Estimated by a model fitted to DFT

surrogate r2SCAN+rVV10 run on P21/c Pt5Se4(001) on F-43m GaAs(110) (remark: this method failed a lab check: work of separation) finished: work of separation (WoS) = 0.74 J/m^2
surrogate r2SCAN+rVV10 run on YMg(110) (Pm-3m)/BaCu2Se2(001) (Pnma) interface (remark: this method failed a lab check: work of separation) finished: work of separation (WoS) = 2.51 J/m^2
surrogate r2SCAN+rVV10 run on Cmcm BaPd(010) on P6/mmm NbAu2(10-10) finished: work of separation (WoS) = 2.28 J/m^2
surrogate r2SCAN+rVV10 run on V3B2(201) (P4/mbm)/ScGe(010) (Cmcm) interface finished: work of separation (WoS) = 2.94 J/m^2
surrogate r2SCAN+rVV10 run on Pm-3n V3Ge(110) on Fm-3m Pt(110) finished: work of separation (WoS) = 7 J/m^2
surrogate r2SCAN+rVV10 run on NbB2(10-11) (P6/mmm)/BaBiO3(010) (C2/m) interface (remark: this method failed a lab check: work of separation) finished: work of separation (WoS) = 2.57 J/m^2
surrogate r2SCAN+rVV10 run on Ba3V2O8(01-12) (R-3m)/Cu3NbSe4(110) (P-43m) interface finished: work of separation (WoS) = 0.9 J/m^2
surrogate r2SCAN+rVV10 run on Ga(100) (Cmce)/TiAl3(001) (I4/mmm) interface finished: work of separation (WoS) = 2.94 J/m^2